Properties predicted by machine learning for materials that may not exist.

| compound | space group | method | result |
|---|---|---|---|
| RaAlFe2Ge3 | P-6m2 | ML-DFT (r2SCAN) | ħω_p 2.3 eV |
| Ta₃Nb₄Au | Pmmm | ML-DFT (r2SCAN) | ħω_p 5.1 eV |
| Rh₆InAl₄Sn | Immm | ML-DFT (r2SCAN) | ħω_p 4.7 eV |
| CaZr₂LaAu₄ | R-3m | ML-DFT (r2SCAN) | ħω_p 3.5 eV |
| In₂TiPt₄Ga₃ | P-4m2 | ML-DFT (r2SCAN) | ħω_p 3.1 eV |
| NbW₃Fe₈ | P3m1 | ML-DFT (r2SCAN) | ħω_p 2.6 eV |
| Hf₃PtCo₃ | C2/m | ML-DFT (r2SCAN) | ħω_p 2.3 eV |
| La₅Cu₂Sn | P6₃ | ML-DFT (r2SCAN) | ħω_p 1.7 eV |
| MgPt2Ga | P4/mmm | ML-DFT (r2SCAN) | ħω_p 7.1 eV |
| NbCrGaC | P-6m2 | ML-DFT (r2SCAN) | ħω_p 2.7 eV |
| La2Ag4InAl3 | P-4m2 | ML-DFT (r2SCAN) | ħω_p 4.7 eV |
| Tm₂Au₂In | P4/mbm | ML-DFT (r2SCAN) | ħω_p 4.3 eV |
| Ca₂NiZn₆ | P-3m1 | ML-DFT (r2SCAN) | ħω_p 4.9 eV |
| La₁₄Sc₃Co₆Ir₁₀ | P6₃/mmc | ML-DFT (r2SCAN) | ħω_p 1.5 eV |
| Ba₃Sr₃Ta₈NbIn₁₈ | Pmm2 | ML-DFT (r2SCAN) | ħω_p 2.4 eV |
| FeRu₂In₄ | R-3m | ML-DFT (r2SCAN) | ħω_p 3.4 eV |
| NiIr2Zn2Ge2 | P4/mmm | ML-DFT (r2SCAN) | ħω_p 5.3 eV |
| La13Zr3Si6Se6O5 | C2/m | ML-DFT (r2SCAN) | ħω_p 1.7 eV |
| Sr₂Zn₂₄CoSi₄Pt₃Rh₃ | P3m1 | ML-DFT (r2SCAN) | ħω_p 3.0 eV |
| HfRhPtGa | I-4m2 | ML-DFT (r2SCAN) | ħω_p 2.3 eV |
| Mg₂PdSn | P6₃/mmc | ML-DFT (r2SCAN) | ħω_p 4.8 eV |
| Y4Zr5 | R-3m | ML-r2SCAN, from the Fermi surface | direction-averaged plasma frequency 2.5 eV |
| NaZr3Pd2N | Fd-3m | ML-r2SCAN, from the Fermi surface | direction-averaged plasma frequency 2.0 eV |
| YMnRuGe₂ | I-4m2 | ML-DFT (r2SCAN) | ħω_p 3.2 eV |
| YMg₃Si₂ | C2/m | ML-DFT (r2SCAN) | ħω_p 3.2 eV |
| LiFeP | P4/nmm | ML-DFT (r2SCAN) | ħω_p 1.1 eV |
| YCu₁₂ | I4/mmm | ML-DFT (r2SCAN) | ħω_p 5.2 eV |
| Nb₅PdAu₄ | P4/mmm | ML-DFT (r2SCAN) | ħω_p 5.7 eV |
| Fe₆RuGe | P4/mmm | ML-DFT (r2SCAN) | ħω_p 4.6 eV |
| SiHf₂Ga₄ | I4/mmm | ML-DFT (r2SCAN) | ħω_p 4.8 eV |
| HfTi₃S₆ | R-3 | ML-DFT (r2SCAN) | ħω_p 1.9 eV |
| Ca5ZrGa6 | Immm | ML-DFT (r2SCAN) | ħω_p 4.1 eV |